# Surrogate-model predictions for materials that may not exist

compound & symmetry & method & predicted band gap [eV] \\
\hline
K2Y2B2TeO10 & P21/c & ML-r²SCAN & 3.88 \\
WHgTe$_2$ & P$\bar{6}$m2 & ML-r²SCAN+rVV10 & 0.76 \\
Sn$_2$Ga$_3$Mn$_5$ & Cmcm & ML-r²SCAN & 0.00 \\
FeSr$_2$LiP$_2$ & P4$_2$/mmc & ML-r²SCAN & 0.00 \\
Ir$_6$MoV$_2$Mn$_3$Ti$_2$Ca$_6$ & R$\bar{3}$m & ML-r²SCAN & 0.00 \\
SnNb$_2$C & C2/m & ML-r²SCAN & 0.00 \\
Sn$_{15}$Ge$_5$H$_{12}$S & P3m1 & ML-r²SCAN+rVV10 & 0.59 \\
K$_{6}$Se$_{4}$Zn & P6$_{3}$mc & ML-r²SCAN & 2.16 \\